ML-BEEF-vdW, on RPBE's structures predicts that the (301) surface plane of tetragonal AlCu8 in I4/mmm, No. 139 has an adsorption energy of S by BEEF-vdW of -1.35 eV.

ML-RPBE predicts that the (013) surface plane of orthorhombic Au4Ag3 in Immm, No. 71 has an adsorption energy of CO by RPBE of -0.16 eV.

ML-r2SCAN gives the (201) surface plane of tetragonal Zn6Y in P4/nbm, No. 125 an adsorption energy of H2O by r2SCAN of -0.83 eV.

ML-r2SCAN predicts that the (100) surface of Tb2Bi2SeS5 in Pbam has an adsorption energy of N by r2SCAN of 1.71 eV.

an ML model of the study of adsorption in HSE06 (starting from r2SCAN+rVV10's structures) gives the (110) surface of VGe in Cmcm an adsorption energy of CO by HSE06 of -1.45 eV.

ML-r2SCAN predicts that the (11-21) surface plane of hexagonal InPdGd in P-62m, No. 189 has an adsorption energy of S by r2SCAN of -2.57 eV.

ML-RPBE predicts that the (100) surface of Cu2ZnGe in Fm-3m has an adsorption energy of S by RPBE of -0.55 eV.

ML-RPBE predicts that the (0001) surface of Mn4Fe2Co8S3 in R-3m has an adsorption energy of CO by RPBE of -0.69 eV.

ML-RPBE gives the (021) surface plane of orthorhombic Au3Zr in Pmmn, No. 59 an adsorption energy of O by RPBE of -0.84 eV.

ML-RPBE gives the (2-1-12) surface plane of trigonal ReNiAcO6 in P312, No. 149 an adsorption energy of CH3 by RPBE of 0.52 eV.

ML-RPBE predicts that the (001) surface of Pd5SnSb in P4/mmm has an adsorption energy of H by RPBE of -0.29 eV.

ML-RPBE gives the (010) surface plane of orthorhombic NiInAlMg in Cmcm, No. 63 an adsorption energy of CO by RPBE of -0.37 eV.

ML-r2SCAN predicts that the (110) surface plane of cubic AlCoFeZr in F-43m, No. 216 has an adsorption energy of HCOO by r2SCAN of -3.32 eV.

an ML model of the study of adsorption in HSE06+D4 (starting from r2SCAN's structures) gives the (001) surface plane of orthorhombic YCuGe4 in Amm2, No. 38 an adsorption energy of H by HSE06+D4 of -0.32 eV.

an ML model of the study of adsorption in HSE06+D4 (starting from r2SCAN's structures) predicts that the (10-14) surface of Hf4ScAl2N7 in R-3m has an adsorption energy of O by HSE06+D4 of -1.86 eV.

an ML model of the study of adsorption in HSE06 (starting from r2SCAN's structures) predicts that the (01-12) surface plane of rhombohedral CrNiO3 in R-3, No. 148 has an adsorption energy of OH by HSE06 of 0.73 eV.

an ML model of the study of adsorption in HSE06 (starting from r2SCAN+rVV10's structures) gives the (001) surface plane of tetragonal Au2Rh5Th in I4/mmm, No. 139 an adsorption energy of CO by HSE06 of -0.97 eV.

an ML model of the study of adsorption in HSE06 (starting from r2SCAN's structures) predicts that the (101) surface plane of tetragonal Co6Gd2Ba2B6Br in P4/nmm, No. 129 has an adsorption energy of S by HSE06 of -2.80 eV.

ML-RPBE predicts that the (102) surface plane of tetragonal Ga2In6Sr in P4/mmm, No. 123 has an adsorption energy of CO by RPBE of -0.25 eV.

ML-RPBE predicts that the (010) surface plane of orthorhombic InCu3Y3 in Cmcm, No. 63 has an adsorption energy of CO by RPBE of -1.78 eV.

ML-RPBE gives the (211) surface plane of tetragonal CuRhTi4 in I422, No. 97 an adsorption energy of H by RPBE of -0.92 eV.

ML-BEEF-vdW, on RPBE's structures gives the (111) surface of Ba2Nb2O5 in Cmcm an adsorption energy of O by BEEF-vdW of -2.25 eV.

an ML model of the study of adsorption in HSE06 (starting from r2SCAN's structures) gives the (0001) surface plane of hexagonal Pd5Ti in P-62m, No. 189 an adsorption energy of H by HSE06 of -0.73 eV.

ML-r2SCAN gives the (101) surface of MoB in P42/nmc an adsorption energy of C by r2SCAN of 1.59 eV.